README: all listed values are machine-learned estimates of what the stated method would give and should not be cited as calculations or measurements. Some random noise has been added.

The estimated r2SCAN functional places the bulk-to-interface transfer energy (dopant energy at the best interface site minus that in the semiconductor) for a substitutional Zn atom placed at the CoSi-on-Si(110) interface (remark: an idealized interface) at -1.7 eV.
Result for the Ru_i defect at the interface that SiGe(001) forms with NiGa (remark: an idealized interface), estimated r2SCAN level, segregation energy per atom (most stable interface position minus a position inside the semiconductor): -2.3 eV.
When an interface between Sn and Si(110) containing an extra Hf atom between lattice sites (remark: an idealized interface) is treated with estimated r2SCAN, the energy of segregation (dopant at the optimal interface site minus dopant in the semiconductor) is -1.6 eV.
For reference, the estimated r2SCAN bulk-to-interface transfer energy (dopant energy at the best interface site minus that in the semiconductor) for W at an interstitial site located at the Si(001)/Pt2Ge boundary (remark: an idealized interface) is about -1.7 eV.
Method: estimated r2SCAN; property: best-site segregation energy (interface minus semiconductor interior); structure: one Be atom in place of a host Si atom at the interface that Si(110) forms with ScGa3 (relaxed from COD 1523115) (remark: an idealized interface); value: -2.4 eV.
